Estimates, from a fitted model

compound | ML-estimated bandgap [eV]
Ga1.92In0.08SnGeS6 | 2.13
CdLiAs | 0.60
Ba<sub>0.98</sub>Sr<sub>0.02</sub>MnTeF | 1.77
NaTbP<sub>2</sub>H<sub>4</sub>CO<sub>7</sub> | 6.62
Nd10Se14S | 2.00
Ir<sub>12</sub>P<sub>23.2</sub>As<sub>5.8</sub> | 0.89
Al<sub>0.49</sub>Sc<sub>0.51</sub>N | 3.61
Bi0.26Dy0.74VO4 | 2.90
Cs2HgS2 | 3.31
MnSe<sub>9</sub> | 1.65
AgGaZn<sub>2</sub>S<sub>4</sub> | 2.81
AuGaCaCs<sub>4</sub>F<sub>12</sub> | 3.42
Ga3CuSeBr15 | 2.25
BaTl<sub>4</sub>S<sub>3</sub> | 1.75
Sc<sub>0.05</sub>Ba<sub>0.95</sub>Al<sub>4</sub>Se<sub>7</sub> | 3.31
AlGaAs1.8P0.2 | 2.05
SnH5CI1.2Br1.8N2 | 2.01
Pd<sub>0.9</sub>Pt<sub>0.1</sub>Se<sub>2</sub> | 0.55
AuKO<sub>3</sub> | 2.27
Ga<sub>2</sub>BP<sub>3</sub>O<sub>12</sub> | 6.95
Bi<sub>25</sub>Fe<sub>0.95</sub>Cr<sub>0.05</sub>O<sub>39</sub> | 2.68
Fe<sub>2</sub>O<sub>2.95</sub>Se<sub>0.05</sub> | 2.17
TaMg<sub>2</sub>N<sub>3</sub> | 2.44
Te2PdI2O12 | 2.06